Properties predicted by machine learning for materials that may not exist (not calculations).

[ML-r2SCAN] Sn3Hf/amorphous ZrO2 interface (remark: a learned potential made the glass): work per unit area to separate the interface without relaxation = 1.20 J/m²